Lu2Co3B6 (Cmmm) by ML-r²SCAN -> estimated band gap 0.00 eV
Cs2LiNiCl6 (P-3m1) by ML-r²SCAN+U+rVV10 -> estimated band gap 0.00 eV
YReO5 (P-1) by ML-r²SCAN -> estimated band gap 2.71 eV
cadmium zirconate (Pnma) by ML-r²SCAN -> estimated band gap 3.19 eV